Task: estimate the ML-r²SCAN on a learned potential's paths result for migration of the rubidium vacancy in tetragonal AlRbSe$_2$ (I$\bar{4}$2d) (ion charge: 1, path: the easiest).
Answer: migration barrier 0.4 eV

Task: estimate the ML model of a learned potential result for amorphous Ga$_{41}$Se$_{20}$S$_{39}$ (at.%).
Answer: dens. 3.7 g/cc

Q: What does ML-r²SCAN+U+rVV10 give for monoclinic CoO$_6$P$_2$ (110) (P2$_1$/c)?
A: The γ$_{surf}$ is 0.8 J/m2.

Q: What does ML-r²SCAN+rVV10 give for triclinic C$_7$H$_{13}$LuO$_2$ (P$\bar{1}$)?
A: The electron effective mass m* is 4 m_e.

Task: estimate the ML-r²SCAN+rVV10 with HSE06 band edges result for a KZnF$_3$ (110) (Pm$\bar{3}$m)/Si (100) (Fd$\bar{3}$m) stack, fit 2.
Answer: valence band step from Si to KZnF$_3$ -4.3 eV

Q: What does ML-HSE06 + SOC give for the junction between AlSb$_{0.4375}$As$_{0.5625}$ and Ga$_{0.4375}$In$_{0.5625}$As, (110) orientation, at the in-plane lattice constant of In$_{0.9375}$Ga$_{0.0625}$As (remark: this method failed a lab check)?
A: The conduction band step from AlAs$_{0.5625}$Sb$_{0.4375}$ to In$_{0.5625}$Ga$_{0.4375}$As is -1.2 eV.

Task: estimate the ML-r²SCAN result for orthorhombic C$_2$NTi$_3$ (Immm).
Answer: bulk resistivity at room temperature 13 μΩ-cm

Task: estimate the ML-HSE06 + SOC result for the junction between AlSb$_{0.5}$As$_{0.5}$ and In$_{0.625}$Ga$_{0.375}$As$_{0.8125}$P$_{0.1875}$, (001) orientation, at the in-plane lattice constant of InP (remark: this method failed a lab check).
Answer: conduction band step from AlAs$_{0.5}$Sb$_{0.5}$ to In$_{0.625}$Ga$_{0.375}$As$_{0.8125}$P$_{0.1875}$ -0.9 eV